Formula	Space group	Method	Remark	Result
Ti5CO2N2	C2/m	ML-PBEsol	-	incompressibility 261 GPa
Sn2SrTe3	Immm	ML-HSE06	-	estimated band gap E_g 1.04 eV
Li3Ag9Te2	P-3	ML-PBEsol	-	rigidity modulus 20.2 GPa
interface of β-Al0.5In0.25Ga1.25O3 with β-In0.5Ga1.5O3, strained to β-Al0.5Ga1.5O3 (001)	-	an ML model of a dielectric-dependent hybrid + SOC	this method failed a lab check	valence band offset ΔE_v (positive if lower in β-In0.5Ga1.5O3) -0.08 eV